Compound	Symmetry	Method	Reciprocal dispersive power
YAc2AlO6	R3	ML-r2SCAN shifted to the HSE06 gap + spin-orbit coupling	42.8
Ba2La(GeO3)3F	P21/m	ML-r2SCAN shifted to the HSE06 gap	50.8
LaGaTeO6	I-4m2	ML-r2SCAN shifted to the HSE06 gap	44.1
NpOF2	Immm	ML-r2SCAN+rVV10 shifted to the HSE06 gap	32.7
Lu3H8MgN2O6	P212121	ML-r2SCAN+rVV10 shifted to the HSE06 gap	54.5
Sr2SF2	P-3m1	ML-r2SCAN+rVV10 shifted to the HSE06 gap	33.1
BaGa2I6	R3	ML-r2SCAN+rVV10 shifted to the HSE06 gap	13.9
Sr9Ca6Se10S5	Immm	ML-r2SCAN+rVV10 shifted to the HSE06 gap	16.9
RbHg3SeBr8	P-3	ML-r2SCAN+rVV10 shifted to the HSE06 gap	6.6
trizinc diborate (Zn3(BO3)2)	R-3c	ML-r2SCAN+U shifted to the HSE06 gap	53.7
Na2BiHCl6	P1	ML-r2SCAN shifted to the HSE06 gap + spin-orbit coupling	18.5
Bi2O2(SeO3)	Aem2	ML-r2SCAN+rVV10 shifted to the HSE06 gap	23.8
BaAg2HfF8	Pmmm	ML-r2SCAN shifted to the HSE06 gap	67
C10H8F3NO3S	P21	ML-r2SCAN+rVV10 shifted to the HSE06 gap	32.6
Ba2Np2O7	P21/m	ML-r2SCAN shifted to the HSE06 gap	23.0
SrAg2GeF8	P2/m	ML-r2SCAN shifted to the HSE06 gap	61.9
C12H7Cl2O7Pr	Cc	ML-r2SCAN+rVV10 shifted to the HSE06 gap	20.8
K3Ba2PaO6	C2/m	ML-r2SCAN shifted to the HSE06 gap	38.6
Li2GeCoF6	R3	ML-r2SCAN+U shifted to the HSE06 gap	46.0
KCa2F5	C2/c	ML-r2SCAN shifted to the HSE06 gap	103
Ba2MnF7	C2/c	ML-r2SCAN shifted to the HSE06 gap	68
CaZn2V2O8	P-3	ML-r2SCAN shifted to the HSE06 gap	28.2
Rb3AgI3F9	Pna21	ML-r2SCAN shifted to the HSE06 gap	18.6
NaAl5Se8	P-42m	ML-r2SCAN+rVV10 shifted to the HSE06 gap	16.6